## antimony (0001) bonded to vanadium monoboride (111) (CrB structure)
ML-r2SCAN+rVV10 results
remark: this method failed a lab check
work of separation: 1.3 J/m²

## aluminum (001) bonded to zirconia (100) (polar orthorhombic hafnia structure)
ML-r2SCAN+rVV10 results
remark: this method failed a lab check
work of separation: 1.3 J/m²

## cadmium (0001) bonded to silicon nitride (0001) (β-silicon nitride structure)
ML-r2SCAN+rVV10 results
remark: this method failed a lab check
work of separation: 0.8 J/m²

## Cu3Au(111) on ScPO4(100) (zircon structure)
ML-r2SCAN+rVV10 results
remark: this method failed a lab check
work of separation: 0.6 J/m²

## zirconium (0001) bonded to Ti-terminated Ti2AlN (0001) (211 MAX structure)
ML-r2SCAN+rVV10 results
remark: this method failed a lab check
work of separation: 4.2 J/m²

## CuZn (110) bonded to pentatitanium trisilicide (10−10) (Mn5Si3 structure)
ML-r2SCAN+rVV10 results
remark: this method failed a lab check
work of separation: 3.1 J/m²

## CuPd(110) on Pb-ended PbTiO3(100) (tetragonal perovskite structure)
ML-r2SCAN+rVV10 results
remark: this method failed a lab check
work of separation: 1.1 J/m²

## cadmium (0001) bonded to calcium oxide (001) (rock salt structure)
ML-r2SCAN+rVV10 results
remark: this method failed a lab check
work of separation: 0.6 J/m²

## osmium (0001) bonded to cuprous oxide (111) (cuprite structure)
ML-r2SCAN+rVV10 results
remark: this method failed a lab check
work of separation: 2.6 J/m²

## CuZn (110) bonded to molybdenum monocarbide (10−10) (tungsten carbide structure)
ML-r2SCAN+rVV10 results
remark: this method failed a lab check
work of separation: 3.3 J/m²

## strontium (111) bonded to silica (100) (rutile structure)
ML-r2SCAN+rVV10 results
remark: this method failed a lab check
work of separation: 0.7 J/m²

## CuAu (101) bonded to yttrium disilicate (111) (thortveitite structure)
ML-r2SCAN+rVV10 results
remark: this method failed a lab check
work of separation: 0.8 J/m²

## rhodium (001) bonded to dimolybdenum nitride (100) (anti-anatase structure)
ML-r2SCAN+rVV10 results
remark: this method failed a lab check
work of separation: 4.5 J/m²

## indium (101) bonded to sodium tantalate (120) (orthorhombic perovskite structure)
ML-r2SCAN+rVV10 results
remark: this method failed a lab check
work of separation: 0.4 J/m²

## Li(110) on WSi2(101) (molybdenum disilicide structure)
ML-r2SCAN+rVV10 results
remark: this method failed a lab check
work of separation: 2.4 J/m²

## silver (001) bonded to barium tungstate (001) (scheelite structure)
ML-r2SCAN+rVV10 results
remark: this method failed a lab check
work of separation: 0.5 J/m²